# Values estimated by a neural network for real and hypothetical materials (not calculations)

La6Al2In3Pd12 intermetallic (F-43m)
functional: ML-r2SCAN meta-GGA
formation energy: -0.83 eV per atom

Ga2Te3 (I41md), Mg on Ga's site
functional: ML-r2SCAN+rVV10 with HSE06 band edges
remark: further charges may be stable
transition level above valence band (0/-1): 0.24 eV

Cu4Ge3O8 (R-3m), (0001) slab
functional: ML-r2SCAN+U
surface energy: 0.88 J/m²

SiC(110) (zinc blende structure) covered by Ni(001)
functional: ML-r2SCAN+rVV10 with HSE06 band edges
electron barrier: 0.72 eV

Mg4Zr15ReRu20 intermetallic (P2/m), neutral vacant Ru site, Ru-rich
functional: ML-r2SCAN meta-GGA
formation energy: 1.39 eV

AuCu7Zn8 (P-1), (001) surface
functional: ML-r2SCAN meta-GGA
surface energy: 1.13 J/m²

MgTi2Tc3 intermetallic (P4/nmm), (001) slab
functional: ML-r2SCAN meta-GGA
work function: 3.18 eV

CsCdAs (cesium cadmium arsenide) (P63mc)
functional: ML-r2SCAN+rVV10
formation energy: -0.51 eV per atom

Ni3B–β-Ga2O3(001) interface
functional: ML-r2SCAN meta-GGA
interface energy: 1.92 J/m²

YInO3 (yttrium indium oxide) (P63/mmc)
functional: ML-HSE06 hybrid DFT
electronic permittivity: 3.76

BaMnOS (Pnma)
functional: ML-r2SCAN meta-GGA
electron effective mass: 0.97 electron masses

NiInAlO4 (nickel indium aluminum oxide) (P2221)
functional: ML-HSE06 hybrid DFT
predicted band gap: 3.37 eV

PdTa on amorphous ZrO2
functional: ML-r2SCAN meta-GGA
remark: a learned potential made the glass
unrelaxed work of separation: 2.61 J/m²

interface of Ca0.5Pb0.5Zr0.5Ge0.5O3 with Ba0.5Ca0.5Zr0.25Hf0.75O3 grown on K0.5Ag0.5NbO3(001)
functional: an ML model of a dielectric-dependent hybrid + spin-orbit coupling
remark: this method failed a lab check
hole barrier from the first layer into the second: 1.49 eV

Pb2SnO6 (lead tin oxide) (Pnnm), (111) slab
functional: an ML model of the study of adsorption in HSE06 (starting from r2SCAN's structures)
adsorption energy of NH3 by HSE06: -1.50 eV

Ag3SSe3Ta (R3m)
functional: ML-r2SCAN+rVV10
electron effective mass: 1.05 electron masses

cubic Fe3O4(100)/monoclinic Lu2WO6(100) contact, lattice match 2
functional: ML-r2SCAN+rVV10 with HSE06 band edges
remark: this method failed a lab check
electron barrier: 0.90 eV

Ag8Al7TiTe16 (silver aluminum titanium telluride) (I-4)
functional: ML-HSEsol
predicted band gap: 1.49 eV

a-Te-As-Sn (31 at.% As and 9 at.% Sn, balance Te)
functional: ML-r2SCAN+rVV10
remark: a learned potential made the glass
Young's modulus: 21.0 GPa

amorphous hafnium barium zirconium oxide (Hf0.56Ba0.29Zr0.15O1.71)
functional: ML-r2SCAN+rVV10
remark: a learned potential made the glass
formation energy: -3.62 eV/atom

Bi6Cs4K3Rb5Tl2 (P21/m)
functional: ML-r2SCAN+rVV10
mean lattice thermal conductivity with one isotope of each element at 300 K by the Boltzmann equation in r2SCAN: 0.270 W/(m K)

amorphous silicon magnesium zirconium oxide (Si0.73Mg0.18Zr0.09O1.82)
functional: ML-r2SCAN+rVV10
remark: a learned potential made the glass
density: 2.67 g/cm³

Ag2NiSnO4 (silver nickel tin oxide) (P-3m1), (10-10) slab
functional: an ML model of the study of adsorption in HSE06+D4 (starting from r2SCAN's structures)
adsorption energy of NH3 by HSE06+D4: -1.07 eV

a-N-P-B (37 at.% P and 11 at.% B, balance N)
functional: ML-r2SCAN meta-GGA
remark: a learned potential made the glass
formation energy: -0.86 eV/atom